Predictions of a model fitted to DFT.

Formula, Space group, Case, Functional, Remark, Result
Zn3AuCa2, "Fmmm, No. 69", -, ML-r2SCAN meta-GGA, -, E_form -0.46 eV/atom
Te2O3F2, "P-1, No. 2", "point defect C_Te, in the growth that favours it most", ML-r2SCAN+rVV10 with HSE06 band edges, further charges may be stable, formation energy (E_F = E_g/2) 3.29 eV
"Fm-3m NaBr(100) on top of C2/c SrAl4O7(110), coincidence cell 2", -, -, ML-r2SCAN+rVV10 with HSE06 band edges, -, barrier height for holes going from NaBr to SrAl4O7 0.06 eV
YSb–GaN(10-10) interface, -, -, ML-r2SCAN with HSE06 band edges, this method failed a lab check, n-SBH 0.89 eV
I4/mmm Sr2TiO4(001) on I-42m Cu2ZnGeSe4(001), -, -, ML-r2SCAN+rVV10, this method failed a lab check, W_sep 0.85 J/m^2
"Zn0.1875Mg0.8125S/ZnSe heterojunction, (001) orientation, at the in-plane lattice constant of ZnSe", -, -, ML-HSE06 + spin-orbit coupling, this method failed a lab check, barrier height for holes going from Zn0.1875Mg0.8125S to ZnSe -1.42 eV
Au2Rh2Pd5Bi3InLa3, "P-42m, No. 111", -, ML-r2SCAN meta-GGA, -, plasma energy ħω_p 3.61 eV
Pb3Os on amorphous HfSiO4, -, -, ML-r2SCAN meta-GGA, a learned potential made the glass; this method failed a lab check, effective work function 4.26 eV
La2Ni3 on 3C-SiC(001), -, -, ML-r2SCAN meta-GGA, -, specific interfacial energy 1.00 J/m^2
ThCe2S5, "Pnma, No. 62", -, ML-r2SCAN meta-GGA, -, E_form -2.42 eV/atom
"a-W–Si–Ti–O (20.6 at.% W, 3.2 at.% Si, 2.6 at.% Ti and 73.5 at.% O)", -, -, ML-r2SCAN+rVV10, a learned potential made the glass, mass per unit volume 4.92 g cm⁻³
P63/mmc Re(0001) deposited on Pbcn CaNb2O6(100), -, -, ML-r2SCAN+rVV10 with HSE06 band edges, this method failed a lab check, n-SBH 1.79 eV